{"compound": "amorphous Fe34Ni38Zr28", "method": "ML-r2SCAN", "remark": "a learned potential made the glass", "ΔE_form [eV/atom]": -0.13}
{"compound": "amorphous Hf63Al37 oxynitride with 15% N", "method": "ML-r2SCAN+rVV10", "remark": "a learned potential made the glass", "ΔE_form [eV/atom]": -3.23}
{"compound": "amorphous S₁₁Se₃₈Te₃₇Zr₁₄", "method": "ML-r2SCAN+rVV10", "remark": "a learned potential made the glass", "ΔE_form [eV/atom]": -0.31}
{"compound": "amorphous Ge47Te15Fe38", "method": "ML-r2SCAN+rVV10", "remark": "a learned potential made the glass", "ΔE_form [eV/atom]": 0.21}
{"compound": "amorphous Ge₁₇Sb₉Se₇₄", "method": "ML-r2SCAN+rVV10", "remark": "a learned potential made the glass", "ΔE_form [eV/atom]": -0.12}
{"compound": "amorphous As₂₅Sb₂₃Se₄₇Sn₅", "method": "ML-r2SCAN+rVV10", "remark": "a learned potential made the glass", "ΔE_form [eV/atom]": -0.09}
{"compound": "amorphous Co57Si15B12Cr16", "method": "ML-r2SCAN", "remark": "a learned potential made the glass", "ΔE_form [eV/atom]": -0.01}
{"compound": "amorphous SiAlYPOxNy (Si:Al:Y:P = 34:31:28:7, O:N = 76:24)", "method": "ML-r2SCAN+rVV10", "remark": "a learned potential made the glass", "ΔE_form [eV/atom]": -2.80}
{"compound": "amorphous Si82H11O7 at 2.188 g/cm³", "method": "ML-r2SCAN+rVV10", "remark": "a learned potential made the glass", "ΔE_form [eV/atom]": -0.06}
{"compound": "amorphous Si–C–H (3 at.% Si, 65 at.% C and 32 at.% H, density 2.459 g/cm³)", "method": "ML-r2SCAN+rVV10", "remark": "a learned potential made the glass", "ΔE_form [eV/atom]": 0.32}
{"compound": "B₈Co₆₇Hf₁₁Nb₁₄ glass", "method": "ML-r2SCAN", "remark": "a learned potential made the glass", "ΔE_form [eV/atom]": -0.02}
{"compound": "amorphous In₉Li₁₀Sb₇₆Te₅", "method": "ML-r2SCAN+rVV10", "remark": "a learned potential made the glass", "ΔE_form [eV/atom]": -0.03}